Neural-network predictions for real and hypothetical materials (not calculations):

compound; space group; case; theory; remark; E(+/0) - E_VBM [eV]
TiO2; P21/c; Nb on Ti's site; ML-HSE06; further charges may be stable; 3.30
La₂TiO₅; Pnma; aluminum replacing titanium; ML-DD-RSH-CAM; further charges may be stable; 1.86
Ca₂TiSnSi₂O₁₀; P-1; lithium replacing calcium; ML-HSE06; further charges may be stable; 0.65
NaPbB5O9; P21/c; Si on B's site; ML-r2SCAN with HSE06 band edges; further charges may be stable; 4.27
SrGdF₅; C2/c; fluorine vacancy; ML-r2SCAN with HSE06 band edges; further charges may be stable; 7.41
Ac₂TiO₅; Pnma; titanium self-interstitial; ML-HSE06; further charges may be stable; 4.68
Ge3N4; P31c; Ni on Ge's site; ML-r2SCAN with HSE06 band edges; further charges may be stable; 0.48
Cu₃NbS₄; P-43m; fluorine replacing sulfur; ML-HSE06; further charges may be stable; 1.72
Be₂Si₂As₃P; C2; niobium replacing silicon; ML-HSE06; further charges may be stable; 0.33
Mg2Ti3O8; P63mc; C on O's site; ML-r2SCAN with HSE06 band edges; further charges may be stable; 3.04
RbNpN₂; C2/m; nitrogen self-interstitial; ML-DD-RSH-CAM; further charges may be stable; 1.15
Zn₄TeS₃; P-43m; tellurium-on-zinc antisite defect; ML-DD-RSH-CAM; further charges may be stable; 1.06
Sr₃BiN; Pm-3m; platinum replacing strontium; ML-HSE06; further charges may be stable; 0.14
Li₇NbO₆; R3; lithium self-interstitial; ML-HSE06; further charges may be stable; 4.50
CoO; F-43m; copper interstitial; ML-r2SCAN with HSE06 band edges; further charges may be stable; 2.43
Zn₃O₂S; Pmc2₁; oxygen self-interstitial; ML-HSE06; further charges may be stable; 0.53
palmierite (K₂Pb(SO₄)₂); -; nitrogen replacing oxygen; ML-r2SCAN with HSE06 band edges; further charges may be stable; 1.66
Ca₁₅In₂Ga₃P₁₅; P2; selenium replacing phosphorus; ML-HSE06; further charges may be stable; 1.61
AgCu₂SbS₄; I-42m; strontium replacing silver; ML-HSE06; further charges may be stable; 0.73
Sr₂Bi₂O₇; Imma; yttrium replacing strontium; ML-r2SCAN with HSE06 band edges; further charges may be stable; 1.65
La₂Si₂O₇; P-1; carbon replacing oxygen; ML-r2SCAN with HSE06 band edges; further charges may be stable; 3.32
orthorhombic CaF₂; -; lanthanum replacing calcium; ML-HSE06; further charges may be stable; 8.64
BaScAl₃SnTe₅; I-4m2; lanthanum replacing barium; ML-HSE06; further charges may be stable; 1.02
Ag2ZnSnS4; I-4; P on Sn's site; ML-r2SCAN with HSE06 band edges; further charges may be stable; 1.54
CaZn(TiO₃)₂; R-3; calcium self-interstitial; ML-r2SCAN with HSE06 band edges; further charges may be stable; 4.28
CaMg₃(CO₃)₄; R32; fluorine replacing oxygen; ML-HSE06; further charges may be stable; 3.98
Ga₇AlO₁₂; P-1; nickel replacing aluminum; ML-r2SCAN with HSE06 band edges; further charges may be stable; 1.24
Ga₄GeO₈; C2/m; germanium-on-gallium antisite defect; ML-r2SCAN with HSE06 band edges; further charges may be stable; 4.22
Cs₂Ni₃S₄; P6₃/mmc; bromine replacing sulfur; ML-HSE06; further charges may be stable; 0.95
Ca6HfO8; Fm-3m; Nb on Hf's site; ML-HSE06; further charges may be stable; 4.35
Mg4CdSn4Hg3S16; P21/m; Mg on S's site; ML-HSE06; further charges may be stable; 1.75
GaAl3N4; Pm; Si on Ga's site; ML-HSE06; further charges may be stable; 4.92